Machine-learning estimates for known or invented materials

We ran ML-DFT-r2SCAN on NaB₄Au₂C₄ (R3̄m) and found that its free-carrier plasma frequency is 3.44 eV. We ran ML-DFT-r2SCAN on Fe₃ZrCu₁₂ (P4/mmm) and found that its free-carrier plasma frequency is 3.76 eV. When PdAu₂Sn₃ (R3̄c) is calculated with ML-DFT-r2SCAN, the free-carrier plasma frequency is 6.34 eV. When Zr₅Ni₂Al (I4/mmm) is calculated with ML-DFT-r2SCAN, the free-carrier plasma frequency is 2.96 eV.